Estimates for ideal, clean interfaces

When a film of LaCuO$_{3}$(01$\bar{1}$2) (R$\bar{3}$c) on NdCd(110) (Pm$\bar{3}$m) is calculated with estimated r2SCAN+rVV10, the work of separation is 5.52 J/m².
We ran estimated r2SCAN+rVV10 on a film of LiPb(11$\bar{2}$0) (R$\bar{3}$m) on Cs(110) (Im$\bar{3}$m) and found that its work of separation is 0.54 J/m².
When a film of Nb(110) (Im$\bar{3}$m) on Cr(100) (Im$\bar{3}$m) is calculated with estimated r2SCAN+rVV10, the work of separation is 3.31 J/m².
When Cmce CoGe2(110) on I4/mcm CoSn2(110) is calculated with estimated r2SCAN+rVV10, the work of separation is 2.3 J/m².
When R-3m As(0001) on P213 ZrOS(110) is calculated with estimated r2SCAN+rVV10 (remark: this method failed a lab check: work of separation), the work of separation is 0.36 J/m².
When a film of Ti$_{3}$Al(20$\bar{2}$1) (P6$_{3}$/mmc) on Pd$_{4}$Se(100) (P$\bar{4}$2$_{1}$c) is calculated with estimated r2SCAN+rVV10, the work of separation is 5.06 J/m².
When a film of Ti$_{3}$InN(111) (Pm$\bar{3}$m) on WC(11$\bar{2}$0) (P$\bar{6}$m2) is calculated with estimated r2SCAN+rVV10, the work of separation is 5.61 J/m².
When a film of Ti(0001) (P6$_{3}$/mmc) on Cu$_{2}$CdSnTe$_{4}$(101) (I$\bar{4}$2m) is calculated with estimated r2SCAN+rVV10 (remark: this method failed a lab check: work of separation), the work of separation is 2.84 J/m².
We ran estimated r2SCAN+rVV10 on a film of PtCoO$_{2}$(0001) (R$\bar{3}$m) on NiS(11$\bar{2}$0) (R3m) and found that its work of separation is 3.65 J/m².
When a film of ScGe$_{2}$(021) (Cmcm) on ErMg(100) (Pm$\bar{3}$m) is calculated with estimated r2SCAN+rVV10, the work of separation is 2.81 J/m².
When a film of Ti$_{2}$O(10$\bar{1}$0) (P$\bar{3}$m1) on CdO(100) (Fm$\bar{3}$m) is calculated with estimated r2SCAN+rVV10 (remark: this method failed a lab check: work of separation), the work of separation is 4.22 J/m².
We ran estimated r2SCAN+rVV10 on a film of HfW$_{2}$(111) (Fd$\bar{3}$m) on GaF$_{3}$(0001) (R$\bar{3}$c) (remark: this method failed a lab check: work of separation) and found that its work of separation is 3.09 J/m².
When a Mg(0001) coating on TaB(111) is calculated with estimated r2SCAN+rVV10 (remark: this method has passed no lab check, and failed one on pairs that react), the work of separation is 2.54 J/m².
When a film of Ni$_{2}$B(110) (I4/mcm) on MoS$_{2}$(0001) (R3m) is calculated with estimated r2SCAN+rVV10 (remark: this method failed a lab check: work of separation), the work of separation is 1.7 J/m².
When Fm-3m HfB12(111) on R-3 Te4O9(0001) is calculated with estimated r2SCAN+rVV10 (remark: this method failed a lab check: work of separation), the work of separation is 2.31 J/m².
When a film of In$_{6}$S$_{7}$(001) (P2$_{1}$/m) on AgAlTe$_{2}$(110) (I$\bar{4}$2d) is calculated with estimated r2SCAN+rVV10, the work of separation is 0.43 J/m².
When Pnnm RuP2(010) on Pnma BaI2(001) is calculated with estimated r2SCAN+rVV10, the work of separation is 0.5 J/m².
When a film of C(0001) (P6$_{3}$/mmc) on Nb$_{2}$O$_{5}$(001) (C2/c) is calculated with estimated r2SCAN+rVV10 (remark: this method failed a lab check: work of separation), the work of separation is 0.25 J/m².
We ran estimated r2SCAN+rVV10 on P63/mmc PtSn(10-11) on P-3m1 BaMg2As2(0001) (remark: this method failed a lab check: work of separation) and found that its work of separation is 1.81 J/m².
When a film of Y$_{3}$Ge$_{5}$(001) (Fdd2) on KH(100) (Fm$\bar{3}$m) is calculated with estimated r2SCAN+rVV10 (remark: this method failed a lab check: work of separation), the work of separation is 0.51 J/m².
We ran estimated r2SCAN+rVV10 on a film of Cr$_{2}$AlC(0001) (P6$_{3}$/mmc) on PtIn$_{2}$(110) (Fm$\bar{3}$m) and found that its work of separation is 3.27 J/m².
When a film of TaB(111) (Cmcm) on LaMg$_{3}$(111) (Fm$\bar{3}$m) is calculated with estimated r2SCAN+rVV10, the work of separation is 2.73 J/m².
We ran estimated r2SCAN+rVV10 on a film of NiSi$_{2}$(110) (Fm$\bar{3}$m) on TiAl(110) (P4/mmm) and found that its work of separation is 3 J/m².
When a film of Ti$_{5}$Se$_{4}$(110) (I4/m) on Re(10$\bar{1}$0) (P6$_{3}$/mmc) is calculated with estimated r2SCAN+rVV10, the work of separation is 2.22 J/m².